Approximate values from a learned model

## tetragonal K₂AlH₄F [P4/mmm]
ML-DFT-r2SCAN results
electron effective mass: 0.5 m_e

## orthorhombic SrBr₂ [Pbca]
ML-r2SCAN, without spin-orbit coupling, over all directions results
electron effective mass: 0.4 m_e

## rhombohedral Be₇O₆S [R3]
ML-r2SCAN+rVV10 results
electron effective mass: 0.6 m_e

## orthorhombic Zr₃Te₂H₆S [Pbam]
ML-DFT-r2SCAN results
electron effective mass: 0.7 m_e